Please note that all values here are machine-learned estimates of the indicated method's results, not actual calculations or measurements. Some random noise has been added.

Note on the Si-on-N substitution and Ca substituting for Al side by side in AlN (remark: all defects neutral): binding energy with estimated HSE06 is 2.5 eV.
Applied to a pair of adjacent defects in bulk hexagonal BN comprising an extra Sc atom between lattice sites and Mo at an interstitial site, estimated HSE06 gives the neutral-pair binding energy (positive when the pair is more stable than its separate neutral parts) as 2.0 eV.
In the case of an interstitial Fe atom and the vanadium interstitial side by side in zinc-blende GaSb, the neutral complex binding energy from estimated HSE06 is about 2.8 eV.
The estimated HSE06 value of the binding energy (cost of moving the two defects far apart, all species neutral) for bulk 2H-MoS2 containing a single Sc interstitial and an extra Ta atom between lattice sites as nearest neighbours is 0.2 eV.
The estimated HSE06 binding energy for the Cu_Si substitutional defect and a single Ge atom replacing Si in adjacent positions in the α-quartz SiO2 lattice (remark: all defects neutral) is 0.93 eV.
Turning to rutile TiO2 with Sb at a site normally held by Ti sitting right next to one H atom in an interstitial position, the estimated HSE06 binding energy (energy released when two neutral defects form a neutral pair) amounts to 0.78 eV.
Note that the estimated HSE06 association energy (energy released on pairing, with all species neutral) for the C-on-O substitution directly beside the Co interstitial in HfO2 (P21/c) is about 4.9 eV.
If you need the pair binding strength (energy by which the neutral pair lies below its separate neutral constituents) for Cr on the Ga sublattice adjacent to interstitial N in GaAs (F-43m), estimated HSE06 gives 2.5 eV.
For reference, the estimated HSE06 pair binding energy for the Te_Se substitutional defect and Ca on the W sublattice in adjacent positions in the bulk 2H-WSe2 lattice (remark: all defects neutral) is about 0.4 eV.
As for the 1NN complex of substitutional Cu on the Sn site with one Co atom in an interstitial position in SnO2, the association energy (energy released on pairing, with all species neutral) with estimated HSE06 comes out at about 3.6 eV.
The table lists the estimated HSE06 pair binding strength (energy by which the neutral pair lies below its separate neutral constituents) for the nearest-neighbour pair of the Cu interstitial and an extra Cu atom between lattice sites in bulk 2H-MoS2 as about 0.4 eV.
The estimated HSE06 prediction for the binding energy of one Y atom in place of a host Ge atom in the first coordination shell of the Pt_i defect in rutile GeO2 (remark: all defects neutral) is 3.6 eV.
For the pair binding energy for the product of Cl at an interstitial site falling into the F vacancy in CaF2 (Fm-3m) (remark: all defects neutral), the estimated HSE06 value is 7.9 eV.
The entry for the Na interstitial as a nearest neighbour of one O atom in place of a host N atom in AlN records the estimated HSE06 pair binding energy (energy of the isolated neutral defects minus that of the neutral pair) as 1.0 eV.
For the pair stabilization energy (energy saved by combining two neutral defects into a neutral complex) for Ca at a site normally held by Zn and Br on the Se sublattice in adjacent positions in the zinc-blende ZnSe lattice, the estimated HSE06 value is about 0.7 eV.
For a pair of adjacent defects in WSe2 (P63/mmc) comprising an extra Zr atom between lattice sites and an interstitial Pd atom, estimated HSE06 gives the pair dissociation energy (energy needed to split the neutral pair into isolated neutral defects) as about 0.8 eV.
